Estimated by a model fitted to DFT

α-aluminium oxide, La<sub>Al</sub>–Re<sub>Al</sub> pair by ML-DFT-HSE06 (remark: shallow levels aren't counted) => transition level below conduction band (-2/-3) 0 eV
h-boron nitride (P6<sub>3</sub>/mmc, no. 194), Ga<sub>B</sub>–O<sub>N</sub> pair by ML-DFT-HSE06 (remark: shallow levels aren't counted) => transition level below conduction band (0/-1) 1.73 eV
ferroelectric orthorhombic hafnium dioxide, lanthanum atom occupying a hafnium lattice site adjacent to an interstitial vanadium atom by ML-estimated DFT-HSE06 (remark: shallow levels aren't counted) => transition level below conduction band (+1/0) 2.66 eV
monoclinic ordered Hf<sub>0.5</sub>Zr<sub>0.5</sub>O<sub>2</sub> (Pc, no. 7), N<sub>O</sub>–Zn<sub>Zr</sub> pair, compositionally ordered alloy by ML-DFT-HSE06 (remark: shallow levels aren't counted) => transition level below conduction band (+3/+2) 4.01 eV
cassiterite (stannic oxide), Ti<sub>Sn</sub>–Mn<sub>i</sub> pair by surrogate DFT-HSE06 (remark: shallow levels aren't counted) => transition level below conduction band (+2/+1) 0.71 eV